Estimates, from a fitted model

Rb7BrO6 is characterized by a room-temperature ML-estimated static relative permittivity of 7.4.
ML-estimated longitudinal speed of sound (magnesium germanium phosphide (MgGeP2)): 6.3 km/s
Likewise, RbTbCdS3 possesses an ML-estimated volume per atom of 26.0 Å³/atom.
The ML-estimated band gap of Mg1.96Sc0.04Sn is 0.18 eV at ambient temperature.
Correction: the ML-estimated heat conductivity of Cd0.01Zn0.99O is 12.6 W/(m K).
Hg7SnAs4Br6 (P213, no. 198) displays an ML-estimated energy of formation of -0.44 eV/atom.
Table 1. Selected properties of K2CdSnS4 [Pmn21, no. 31]. ML-estimated melting point T_m: 1006 K
Ag0.25Li0.75Cl has an ML-estimated band gap of 4.9 eV.